Estimates, from a fitted model

For each compound: ML-estimated band gap [electronvolts]; ML-estimated formation enthalpy [eV/atom]
K₂In₂SiSe₆: 2.49, -0.95
Fm-3m Pb0.28Sn0.72Se: 0.10, -0.44
Eu₀.₈Ba₀.₂LiPSe₄: 2.02, -1.14
Cd₀.₈₈Ni₀.₁₂S (cadmium nickel sulfide): 2.12, -0.69
In₂FeS₃.₅₉Se₀.₄₁: 1.31, -0.69
Ba₃PbO₅ (barium lead oxide): 2.10, -2.40
V2.5P2.5O9: 2.23, -2.55
Ni₀.₈Fe₀.₂O (nickel iron oxide) (R3̄m): 3.37, -1.31